Estimates, from a fitted model

For each compound: ML-estimated rigidity modulus [GPa]; ML-estimated incompressibility [GPa]
Cl2KLaO3Zn2, 22.7, 41.1
monoclinic Al3Y5 [#12], 33.9, 62
GaBMo, 131, 223
Co4Ga3Ni14Sn3W3, 67, 195
S4Si3, 14.8, 21.0
Ba0.92Hf4As0.78Sn11.22, 42.4, 79
NbP3, 89, 135
La0.95Ce0.05B5.86, 123, 172
CrCuPd, 57, 144
Cd0.05Hg0.95Se, 14.8, 54
thallium(III) selenide, 9.1, 22.2
Si0.96Al0.04O1.972H0.016, 45.9, 63
FeMnO3, 70, 176
Ru0.85Rh0.15, 179, 306
Hf3SiC2, 134, 197
Dy0.06Tb0.94OF, 67, 138
FN2V2, 98, 164
CoI3K, 6.4, 14.3
ditungsten nitride, 152, 382
LiRhC4H12, 8.5, 14.6
BeP2Zn2, 51, 82
scandium monofluoride, 48.6, 82
Co2K3O21P7, 27.6, 42.8
Fe5Sc4, 45.1, 106